Predictions of a model fitted to DFT for possibly hypothetical materials

melt-quenched amorphous Si–C–O (69 at.% Si, 17 at.% C and 14 at.% O, mass density 2.239 g cm⁻³)
functional: ML-DFT-r2SCAN
remark: a learned potential made the glass
zero-frequency dielectric constant: 13.9

melt-quenched amorphous Sn0.61Zn0.19In0.11Ge0.09Ox
functional: ML-DFT-r2SCAN
remark: a learned potential made the glass
zero-frequency dielectric constant: 14.4

melt-quenched amorphous Ge–Se–S (9 at.% Ge, 55 at.% Se and 36 at.% S)
functional: ML-DFT-r2SCAN
remark: a learned potential made the glass
zero-frequency dielectric constant: 6.42

amorphous Ge36Te40Se24
functional: ML-DFT-r2SCAN
remark: a learned potential made the glass
zero-frequency dielectric constant: 18.9

melt-quenched amorphous Si-B-O-N (cation ratio Si:B = 89:11, N/(N+O) = 0.43)
functional: ML-DFT-r2SCAN
remark: a learned potential made the glass
zero-frequency dielectric constant: 5.49

melt-quenched amorphous Si-Ge-O-N (cation ratio Si:Ge = 93:7, N/(N+O) = 0.69)
functional: ML-DFT-r2SCAN
remark: a learned potential made the glass
zero-frequency dielectric constant: 7.40

melt-quenched amorphous Zr-Al-O-N (cation ratio Zr:Al = 67:33, N/(N+O) = 0.76)
functional: ML-DFT-r2SCAN
remark: a learned potential made the glass
zero-frequency dielectric constant: 24.1

amorphous Hf61Cu39 oxide
functional: ML-DFT-r2SCAN
remark: a learned potential made the glass
zero-frequency dielectric constant: 18.4